formula; symmetry; method; clamped-ion dielectric permittivity ε(∞)
CaP2O6; P-1, triclinic; ML-HSE06, on the structure from r²SCAN+U; 2.51
Ca4LaBi4MoO14; R-3, rhombohedral; ML-r²SCANh; 4.73